Estimated by a model fitted to DFT

{"formula": "wurtzite GaN", "sg": "P63mc", "case": "Se at a site normally held by N in the first coordination shell of one Mg atom in place of a host Ga atom", "xc": "estimated HSE06", "defect-pair binding energy for Mg_Ga(-1) + Se_N(+1) → Mg_Ga–Se_N(0) [eV]": 0.62}
{"formula": "polar orthorhombic HfO2", "sg": "Pca21", "case": "nearest-neighbor pair of a vacancy on the O site and a Na atom occupying a Hf site", "xc": "ML-predicted HSE06", "binding energy with the Fermi level at the host's own trapped hole's level [eV]": 0.75}
{"formula": "θ-Al2O3", "case": "W at a site normally held by Al directly beside one N atom in place of a host O atom", "xc": "ML-predicted HSE06", "pair binding energy (N_O(-1) + W_Al(+2) → N_O–W_Al(+1)) [eV]": 2.51}
{"formula": "zinc-blende GaAs", "sg": "F-43m", "case": "nearest-neighbor pair of interstitial fluorine and a calcium atom occupying a gallium site", "xc": "ML-HSE06", "binding energy of the pair in charge state 0 [eV]": 0.72}
{"formula": "monoclinic ZrO2", "sg": "P21/c", "case": "substitutional niobium on the zirconium sublattice beside boron in place of one zirconium atom", "xc": "surrogate HSE06", "neutral-state association energy [eV]": 3.23}
{"formula": "InGaZnO4", "sg": "P2/m", "case": "Sc substituting for Ga and Nb at a site normally held by Ga side by side, an ordered alloy", "xc": "estimated HSE06", "binding energy (positive if they attract) (Fermi level at the conduction band's bottom) [eV]": 0.17}
{"formula": "diamond-cubic Ge", "sg": "Fd-3m", "case": "Zn-on-Ge substitution next to an extra Li atom between lattice sites", "xc": "ML-HSE06", "binding energy in the neutral charge state [eV]": 1.46}
{"formula": "wurtzite AlN", "case": "Mg_Al substitution paired with Mn on the Al site", "xc": "surrogate HSE06", "energy gain upon Mg_Al(-1) + Mn_Al(0) → Mg_Al–Mn_Al(-1) [eV]": 0.16}
{"formula": "4H-SiC", "case": "Fe on Si's site next to interstitial Be", "xc": "ML-HSE06", "Fermi-level-dependent binding energy at mid-gap [eV]": 1.96}
{"formula": "β-Si3N4", "case": "Mg on Si's site next to Te on N's site", "xc": "ML-predicted HSE06", "charge-conserving binding energy for Mg_Si(-1) + Te_N(+1) → Mg_Si–Te_N(0) [eV]": 2.31}
{"formula": "α-quartz SiO2", "case": "extra Li atom between lattice sites paired with an interstitial Na atom at nearest-neighbour distance", "xc": "surrogate HSE06", "pair binding energy (Li_i(-1) + Na_i(+1) → Li_i–Na_i(0)) [eV]": 2.18}